Properties predicted by machine learning for known or invented materials (not simulated directly).

When PtSn4/silicon(100), with interfacial Ga is calculated with ML-r2SCAN meta-GGA, the interface energy E_int is 0.67 J/m².
When ScP on In2AsP(001) is calculated with ML-r2SCAN meta-GGA, the interface energy E_int is 0.73 J/m².
We ran ML-r2SCAN meta-GGA on LaCo5/gallium nitride (10-10) and found that its interface energy E_int is 1.05 J/m².
We ran ML-r2SCAN meta-GGA on MoIr/Cd2SeTe(110) and found that its interface energy E_int is 1.52 J/m².
When VZn3/SiGe(100) is calculated with ML-r2SCAN meta-GGA, the interface energy E_int is 0.94 J/m².
We ran ML-r2SCAN meta-GGA on ScGa2/3C-SiC(100) and found that its interface energy E_int is 1.80 J/m².
When HfW2/beryllium telluride (001) is calculated with ML-r2SCAN meta-GGA, the interface energy E_int is 1.12 J/m².
We ran ML-r2SCAN meta-GGA on Sc5Si3/silicon(111), with interfacial Ga and found that its interface energy E_int is 0.55 J/m².